compound  symmetry  method  intraband plasma frequency [eV]
Al4 Hf1 N4 Sc1 Zr6  C2/m, no. 12  ML-DFT (r2SCAN)  2.99